Estimates for ideal, clean interfaces

At the surrogate r2SCAN+rVV10 level, orthorhombic TaNi3(010) on cubic TmNiSb(100) (remark: this method failed a lab check: work of separation) shows a work per unit area to separate the interface into two free surfaces of 3.7 J m⁻².